Surrogate-model predictions (not simulated directly).

CuZn(110) contact to 1L-ZrSe2 | ML-r²SCAN+rVV10 with HSE06 band edges (remark: this method failed a lab check) | Ec − EF at the interface 0.24 eV